Estimated by a model fitted to DFT

zinc-blende ZnSe, nearest-neighbor pair of a Zr_Zn substitution and Al on the Zn site
functional: estimated HSE06
remark: shallow levels aren't counted
ε(+2/+1) referenced to the valence band edge: 1.53 eV

alpha-Al2O3, Be_Al-Fe_Al complex
functional: surrogate HSE06
remark: shallow levels aren't counted
location of ε(+2/+1) above the valence band edge: 0.39 eV

monoclinic ZrO2 in P21/c, Ga on Zr's site next to interstitial Li
functional: ML-predicted HSE06
remark: shallow levels aren't counted
+2/+1 charge-state transition energy above the VBM: 0.33 eV

InGaZnO4 in P2/m, Ag on Zn's site next to Al on Ga's site, an ordered alloy
functional: estimated HSE06
remark: shallow levels aren't counted
thermodynamic 0/-1 level above the valence band: 0.96 eV

cubic Sc2O3 in Ia-3, B occupying one Sc site paired with a single Sc vacancy at nearest-neighbour distance
functional: surrogate HSE06
remark: shallow levels aren't counted
transition level above valence band (0/-1): 1.84 eV

α-quartz SiO2, B occupying one Si site adjacent to the Y_Si substitutional defect
functional: ML-HSE06
remark: shallow levels aren't counted
energy of the -1/-2 transition above the valence band top: 3.97 eV

HfZrO4 in Pc, complex of Be occupying one Hf site and the Na-on-Hf substitution at nearest-neighbour separation, an ordered alloy
functional: ML-predicted HSE06
remark: shallow levels aren't counted
(0/-1) level measured from the valence band maximum: 1.05 eV

HfO2 in Pca21, first-neighbour pair formed by Re substituting for Hf and an empty O lattice site
functional: ML-HSE06
remark: shallow levels aren't counted
transition level above valence band (-3/-4): 5.53 eV

diamond cubic Si in Fd-3m, silver replacing a silicon atom paired with silver in place of one silicon atom
functional: ML-HSE06
remark: shallow levels aren't counted
-1/-2 charge-state transition energy above the VBM: 1.05 eV

Si2N2O in Cmc21, phosphorus atom occupying a silicon site next to selenium on the nitrogen site
functional: estimated HSE06
remark: shallow levels aren't counted
thermodynamic 0/-2 level above the valence band: 5.23 eV

C in Fd-3m, Br on C's site next to O on C's site
functional: ML-predicted HSE06
remark: shallow levels aren't counted
thermodynamic charge transition level (+3/+2) from the valence band: 0.62 eV

rutile GeO2, single Li atom replacing Ge in the first coordination shell of H at an interstitial site
functional: surrogate HSE06
remark: shallow levels aren't counted
transition level for 0/-1 relative to the VBM: 1.03 eV

wurtzite BeO, Lu on Be's site next to P on O's site
functional: ML-predicted HSE06
remark: shallow levels aren't counted
thermodynamic 0/-2 level above the valence band: 8.64 eV

monoclinic Ga2O3, Nb_Ga-Sn_Ga complex
functional: estimated HSE06
remark: shallow levels aren't counted
transition level above valence band (+3/+2): 2.46 eV

cubic GaP, C-on-P substitution immediately neighbouring a vacant P site
functional: ML-predicted HSE06
remark: shallow levels aren't counted
transition level above valence band (0/-2): 1.51 eV

4H-SiC, complex of Zn at a C site and a missing Si atom
functional: ML-estimated HSE06
remark: shallow levels aren't counted
0/-1 ionization level above the VBM: 1.66 eV

wurtzite ZnO in P63mc, one Ge atom in place of a host Zn atom next to the Fe interstitial
functional: surrogate HSE06
remark: shallow levels aren't counted
transition level above valence band (+4/+3): 0.6 eV

zinc-blende GaAs, V_As-Cr_i pair
functional: estimated HSE06
remark: shallow levels aren't counted
transition level above valence band (+1/0): 0.63 eV

SiGe, ordered as zinc blende (the real alloy is random), vacancy on the Ge sublattice as a nearest neighbour of one Na atom in an interstitial position
functional: estimated HSE06
remark: shallow levels aren't counted
thermodynamic charge transition level (0/-1) from the valence band: 0.35 eV

wurtzite GaN, interstitial F atom in the first coordination shell of interstitial N
functional: surrogate HSE06
remark: shallow levels aren't counted
transition level above valence band (+2/+1): 0.94 eV

tetragonal SrTiO3 in I4/mcm, arsenic substituting for strontium paired with a niobium atom occupying a strontium site
functional: ML-predicted HSE06
remark: shallow levels aren't counted
+1/0 thermodynamic level (from VBM): 2.79 eV

zinc-blende AlAs, one Si atom in place of a host As atom adjacent to a single Ca atom replacing Al
functional: ML-estimated HSE06
remark: shallow levels aren't counted
-1/-2 ionization level above the VBM: 1.05 eV

rhombohedral LaAlO3, Ca_La-Hf_Al complex
functional: ML-predicted HSE06
remark: shallow levels aren't counted
ε(+2/+1) − E_V: 0.02 eV

hafnon, HfSiO4, F_O-La_Si pair
functional: surrogate HSE06
remark: shallow levels aren't counted
ε(+2/+1) above the valence band maximum: 0.67 eV

h-BN in P63/mmc, La_B-F_i pair
functional: estimated HSE06
remark: shallow levels aren't counted
(+2/+1) level measured from the valence band maximum: 0.04 eV

tetragonal rutile SnO2, Si on Sn's site next to interstitial Cl
functional: ML-HSE06
remark: shallow levels aren't counted
transition level above valence band (+2/+1): 0.45 eV

w-AlN, single W atom replacing Al paired with substitutional Zr on the Al site at nearest-neighbour distance
functional: surrogate HSE06
remark: shallow levels aren't counted
ε(-1/-2) above the valence band maximum: 5.27 eV

anatase TiO2 in I41/amd, Na_Ti-Y_Ti pair
functional: surrogate HSE06
remark: shallow levels aren't counted
energy of the -2/-4 transition above the valence band top: 1.65 eV

cubic Y2O3 in Ia-3, Si-on-Y substitution and one Nb atom in place of a host Y atom on neighbouring sites
functional: ML-estimated HSE06
remark: shallow levels aren't counted
thermodynamic charge transition level (+2/+1) from the valence band: 3.95 eV

beta-Si3N4, Mg at a site normally held by Si as a nearest neighbour of Sn at a site normally held by Si
functional: ML-predicted HSE06
remark: shallow levels aren't counted
ε(-1/-2) above the valence band maximum: 1.56 eV

A-type La2O3, one S atom in place of a host O atom and one Mn atom in an interstitial position side by side
functional: ML-predicted HSE06
remark: shallow levels aren't counted
transition level for +6/+5 relative to the VBM: 1.05 eV

germanium, O on Ge's site next to P on Ge's site
functional: ML-estimated HSE06
remark: shallow levels aren't counted
position of the +1/0 level above the VBM: 0.46 eV